Estimates for ideal, clean interfaces

| Crystal | Functional | Remark | Ideal work of separation [J/m^2] |
|---|---|---|---|
| TiRu(110) [Pm-3m] on Ag2BaSnS4(100) [I222] | ML-r²SCAN+rVV10 | this method failed a lab check: work of separation | 2.29 |
| Cmcm YGe(001) on Im-3m Nb(110) | ML-r²SCAN+rVV10 | - | 2.67 |
| ZrB12(100) [Fm-3m] on TaON(100) [P21/c] | ML-r²SCAN+rVV10 | this method failed a lab check: work of separation | 2.31 |
| P42/mnm MoO2(101) on Pm-3m ScPd3(110) | ML-r²SCAN+rVV10 | - | 2.55 |
| Co2MnGe(100) [Fm-3m] on TbHg(100) [Pm-3m] | ML-r²SCAN+rVV10 | - | 3.77 |
| R32 Ni3S2(10-11) on F-43m BN(100) | ML-r²SCAN+rVV10 | this method failed a lab check: work of separation | 1.3 |
| P4/mbm Hf3Si2(110) on P63/mcm Ti5Si3(10-10) | ML-r²SCAN+rVV10 | - | 4.15 |
| Cs(110) [Im-3m] on AlN(10-10) [P63mc] | ML-r²SCAN+rVV10 | this method failed a lab check: work of separation | 0.75 |
| Pm-3m NdCd(110) on Pm-3m LaPd3(100) | ML-r²SCAN+rVV10 | - | 3.12 |
| LaGa2(10-12) [P6/mmm] on PdCoO2(0001) [R-3m] | ML-r²SCAN+rVV10 | - | 3.93 |
| Hf(10-11) [P63/mmc] on Ta2Ni(110) [I4/mcm] | ML-r²SCAN+rVV10 | - | 4.41 |
| FePd(001) [P4/mmm] on CaMoO4(001) [I41/a] | ML-r²SCAN+rVV10 | this method failed a lab check: work of separation | 1.95 |